- La₆In₄RuO₆ (P1): ML-r2SCAN+rVV10 E_form -2.4 eV per atom
- La2AuPt4 (P4/nmm): ML-r2SCAN meta-GGA E_form -1.0 eV per atom